Surrogate-model predictions

- film of TaNi3(001) on HoAs(100): ML-estimated r²SCAN+rVV10 work of separation 2.5 J/m²
- film of Al(100) on Cs2PbCl6(100): ML-estimated r²SCAN+rVV10 (remark: this method failed a lab check: work of separation) work of separation 0.3 J/m²
- I222 Ag2BaSnS4(001) on I4/mmm Sr4As2O(001): ML-estimated r²SCAN+rVV10 work of separation 0.8 J/m²
- film of CaGa4O7(100) on CrN(100): ML-estimated r²SCAN+rVV10 work of separation 2.5 J/m²
- P-6m2 WN(10-12) on Cmcm NiB(010): ML-estimated r²SCAN+rVV10 work of separation 4.3 J/m²
- film of AuSn4(001) on SrAg5(0001): ML-estimated r²SCAN+rVV10 work of separation 1.5 J/m²
- film of Pd3Sn(100) on IrO2(100): ML-estimated r²SCAN+rVV10 work of separation 2.2 J/m²
- film of BiO2(11-1) on CaO(100): ML-estimated r²SCAN+rVV10 work of separation 0.8 J/m²